| formula | space group | method | energy difference between the first and second conduction bands [eV] |
|---|---|---|---|
| CsNdSb4O12 | P-31m | ML-r²SCAN | 1.35 |
| Mg$_{4}$GeSi | P4/mmm, no. 123 | ML-r²SCAN | 0.14 |